Estimated by a model fitted to DFT

- hexagonal SrCuAs(0001) on top of orthorhombic Ag3PS4(010): surrogate r2SCAN+rVV10 work of separation 0.87 J m⁻²
- Fm-3m PbS(100) on Pm-3m CsBr(110): surrogate r2SCAN+rVV10 work of separation 0.34 J m⁻²
- tetragonal Ca3BN3(110) on top of palmierite-type Ba3P2O8(0001): surrogate r2SCAN+rVV10 work of separation 0.63 J m⁻²
- delafossite PtCoO2(0001) on top of rhombohedral RbLuO2(0001): surrogate r2SCAN+rVV10 (remark: this method failed a lab check: work of separation) work of separation 1.45 J m⁻²
- cubic BaNbO3(100) on top of β-W(100): surrogate r2SCAN+rVV10 work of separation 3.05 J m⁻²
- P4/nmm HfSiS(001) on F-43m NiMnSb(111): surrogate r2SCAN+rVV10 work of separation 1.34 J m⁻²
- CrB-type NbB(010) covered by Ce(001): surrogate r2SCAN+rVV10 (remark: this method has passed no lab check, and failed one on pairs that react) work of separation 3.52 J m⁻²
- cubic YZn(100) on top of cubic NaF(100): surrogate r2SCAN+rVV10 (remark: this method failed a lab check: work of separation) work of separation 0.45 J m⁻²
- CrB-type NiB(010) on top of orthorhombic Ir3Si4(100): surrogate r2SCAN+rVV10 work of separation 2.86 J m⁻²
- P63/mmc Be(0001) on Pm-3m VIr3(111): surrogate r2SCAN+rVV10 work of separation 4.74 J m⁻²
- Pnma BaBr2(100) on Fm-3m CaTe(100): surrogate r2SCAN+rVV10 work of separation 0.42 J m⁻²
- R-3m PdCoO2(0001) on P21/c MoO2(010): surrogate r2SCAN+rVV10 work of separation 2.7 J m⁻²
- Fm-3m Ir(100) on P43212 Y2Ge2O7(001): surrogate r2SCAN+rVV10 (remark: this method failed a lab check: work of separation) work of separation 1.39 J m⁻²
- Fm-3m PbTe(100) on P-3m1 Pr2O3(0001): surrogate r2SCAN+rVV10 work of separation 0.6 J m⁻²
- tetragonal Cu2ZnGeSe4(101) on top of orthorhombic Na3AgO2(011): surrogate r2SCAN+rVV10 work of separation 1.33 J m⁻²
- orthorhombic Cu3Ge(001) on top of tetragonal Ba2Nb5O9(001): surrogate r2SCAN+rVV10 work of separation 1.37 J m⁻²
- rhombohedral MoB2-type MoB2(10−14) covered by Ti(0001): surrogate r2SCAN+rVV10 (remark: this method has passed no lab check, and failed one on pairs that react) work of separation 5.36 J m⁻²
- cubic HfRu(100) on top of hexagonal TiSe(10-10): surrogate r2SCAN+rVV10 work of separation 2.82 J m⁻²
- F-43m ZnS(111)A on P-3m1 Pd3P2S8(0001): surrogate r2SCAN+rVV10 work of separation 0.35 J m⁻²
- Fm-3m KCl(110) on Cc Cu2SiS3(010): surrogate r2SCAN+rVV10 work of separation 0.28 J m⁻²
- cubic CdF2(111) on top of rhombohedral InF3(0001): surrogate r2SCAN+rVV10 work of separation 0.51 J m⁻²
- wurtz-stannite Cu2HgSiSe4(010) on top of wurtzite-stannite Cu2MgSiSe4(010): surrogate r2SCAN+rVV10 work of separation 0.66 J m⁻²
- orthorhombic Ag2SO4(011) on top of perovskite CaSnO3(100): surrogate r2SCAN+rVV10 work of separation 1.16 J m⁻²
- tugarinovite-type WO2(111) covered by Pb(111): surrogate r2SCAN+rVV10 (remark: this method has passed no lab check, and failed one on pairs that react) work of separation 0.76 J m⁻²